Predictions of a model fitted to DFT for real and hypothetical materials (not simulated directly).

According to ML-r²SCAN+rVV10, a-Ge0.48S0.26Te0.26 (remark: a learned potential made the glass) has a formation energy of -0.05 eV per atom.
According to ML-r²SCAN, amorphous Si62Al31Ta7 oxide (remark: a learned potential made the glass) has a formation energy of -2.95 eV per atom.
According to ML-r²SCAN, the Ta–W antisite pair in TaW4Sn in I4/mmm (charge: 0) has a site-exchange energy for two neighboring atoms of -0.30 eV.
According to ML-r²SCAN, a neutral In-site vacancy in MgIn6Sn in P4/mmm (In-rich conditions) has a formation energy of 0.10 eV.
According to ML-r²SCAN with HSE06's shift, a-La0.93Ba0.07O1.47 (remark: a learned potential made the glass; this method failed a lab check) has a predicted E_Tauc of 4.76 eV.
According to ML-r²SCAN+rVV10, Gd2GeAt2 in P-3m1 has a hole effective mass mh* of 0.94 m0.
At the ML-r²SCAN level, Ta3Ru/HfO2, with 4.5 O/nm² at the interface (remark: a learned potential made the glass) shows a work of adhesion Wad for rigid separation of 3.45 J/m2.
At the ML-r²SCAN level, a stack with a mixed oxide of magnesium (50%) and thallium (50%) between amorphous SiO2 and amorphous HfO2 (remark: a learned potential made the glass; this method failed a lab check; the HfO2 is largely crystalline) shows a threshold voltage shift of -0.831 V.
At the ML model of the study of adsorption in HSE06+D4 (starting from r²SCAN's structures) level, a (11-20)-oriented surface of Ca3Y(BO3)3 in R-3 shows an adsorption energy of fluorine from HSE06 with the D4 dispersion correction of 0.25 eV.
According to ML-r²SCAN+rVV10 with HSE06 band edges, the tetragonal GeO2(100)/cubic TiNiSn(110) interface, coincidence cell 2 has a valence band offset Ev(GeO2) − Ev(TiNiSn) of -3.07 eV.
According to ML-r²SCAN, AgGd4S5 in R-3m has a heat of formation of -2.02 eV per atom.
According to ML-r²SCAN+rVV10, Sc2BiS in Pbcm has a predicted band-gap energy of 0.00 eV.